A fitted model's guesses for materials that may not exist

- InxGa1−xAs (x = 0.5)/In0.0625Ga0.9375As0.8125P0.1875 heterojunction, coherently strained to (001)-oriented GaAs: ML-HSE06 + spin-orbit coupling (remark: this method failed a lab check) conduction band offset (In0.0625Ga0.9375As0.8125P0.1875 relative to In0.5Ga0.5As) 0.4 eV
- In0.0625Al0.8125Ga0.125P/AlP heterojunction, coherently strained to (001)-oriented GaAs: ML-HSE06 + spin-orbit coupling (remark: this method failed a lab check) conduction band offset (AlP relative to In0.0625Al0.8125Ga0.125P) -0.1 eV